Estimates, from a fitted model

Columns: ML-estimated linear coefficient of thermal expansion [10⁻⁶/K]; ML-estimated total thermal conductivity [W/m·K]; ML-estimated formation enthalpy [eV atom⁻¹]; ML-estimated Debye temperature [K]; ML-estimated modulus of elasticity [GPa]
AgRu2Br7: 22.5, 0.84, -0.45, 137, 24.8
Ir$_{0.8}$Rh$_{0.2}$: 6.8, 127, 0.00, 418, 504
ScAlSe3: 10.8, 2.32, -1.50, 238, 52
Pb$_{0.69}$Cd$_{0.31}$Te: 18.9, 0.65, -0.38, 157, 49.7
W$_3$ZrO$_{11}$: -8.0, 3.87, -2.51, 328, 89
Ba4Tb3YbO10: 9.7, 1.75, -3.51, 339, 137
Mn$_4$Er$_3$Ge$_4$: 14.1, 2.55, -0.60, 319, 142
Mo$_2$Gd$_2$O$_9$: 8.9, 2.90, -2.80, 351, 107
GaRbTe$_2$: 28.3, 1.16, -0.83, 146, 25.6
Re$_{0.46}$Ru$_{0.54}$: 6.0, 61, -0.12, 470, 498
Ca$_2$CsO$_4$: 19.3, 1.77, -2.25, 332, 80
Tb$_{0.01}$Mg$_{2.99}$Sb$_2$: 22.4, 1.61, -0.49, 226, 40.1
SmNaSe$_2$: 17.5, 2.39, -1.91, 239, 60
Zn1.92Ti1.04O3.6S0.4: 8.8, 2.28, -2.37, 439, 129
MgZnSiO4 (Pnma): 7.3, 3.56, -2.83, 584, 154
V2SiO7 (Pa-3): 4.2, 5.0, -2.53, 503, 104
Hf3Si: 8.2, 5.6, -0.60, 270, 192
AgSr$_2$Cl$_5$: 26.4, 0.76, -2.29, 213, 35.1
Ti$_3$AlON$_{0.99}$H$_{0.01}$: 9.3, 5.8, -1.75, 635, 275
Fe0.87Ni0.13: 11.3, 64, 0.00, 426, 179
KFeSi$_2$O$_6$: 10.3, 4.36, -2.66, 497, 101
Fe$_6$Te$_{10}$Pb (P3$_2$21, #154): 17.3, 1.13, -0.20, 218, 73
SrKCoF6: 18.9, 1.68, -3.04, 300, 47.6
BaEuGe$_3$Rh$_3$: 12.3, 12.4, -0.81, 241, 108